Estimates, from a fitted model

For each compound: ML-estimated smallest direct gap [eV]; ML-estimated E_g [eV]; ML-estimated bulk modulus [GPa]; ML-estimated modulus of rigidity [GPa]; ML-estimated Debye temperature [K]
Ga0.8Fe1.2O3 | 2.64 2.13 191 76 580
P5Te7 | 0.93 1.08 24.6 15.5 170
Sm2Se0.2S2.8 | 2.34 2.59 80 37.4 280
ZnBr2O6 | 5.28 4.87 20.8 14.9 240
BaGdAgSe3 | 2.29 2.10 47.7 25.5 210
Rb2AgBi(IBr2)2 | 2.45 2.14 21.1 8.2 130
Sr2PrNbO6 | 4.72 3.81 130 61 410
Ag4HfSe4 | 1.76 1.40 42.1 12.8 150
Te2SO | 1.63 1.48 23.1 13.8 170
Sr3Se2F2 | 4.46 3.90 55 30.9 290
Cd(FeN)2 | 1.04 0.79 135 62 380
Li3ScCl6 | 5.64 5.61 22.9 13.8 300
ScRbSe2 | 3.05 2.40 43.8 26.4 250
K10Zn4Si4S17 | 4.43 3.86 24.5 11.6 240
AgBi2Br7 (Fd-3m, #227) | 2.55 2.31 21.3 7.4 120
RhSi3S3 | 1.82 1.77 98 59 460
O3V | 2.20 1.83 51 31.3 420
Pr3Y2Sb3O15 | 5.17 4.03 147 67 440
Ge0.92Br0.08 | 1.06 0.98 50 31.4 280
LaMoN3 | 1.91 1.08 161 74 430
Al3TlGa4S11 | 3.76 3.24 36.8 20.7 280
Sn0.01In0.99AgO2 | 2.97 2.61 133 33.9 290
TbFeS3 | 0.90 0.78 82 38.2 310
EuLa2FO4 (P4/mmm, #123) | 2.48 2.97 116 51 340
InAs0.987Bi0.013 | 0.56 0.35 58 28.5 240
CsBaSbS4 | 3.00 2.74 18.4 9.2 160
PdGe3P3 | 1.22 1.02 89 47.9 370
BaTmCuSe3 | 2.18 1.99 51 27.6 220
LaSiH3O5 | 6.83 6.99 75 33.4 440
In6PbSe10 | 1.82 1.58 34.5 15.4 180
BaNd4Se4Te3 | 1.41 1.45 54 27.6 210
IrSb3As3 (Cm, #8) | 0.35 0.35 94 49.8 270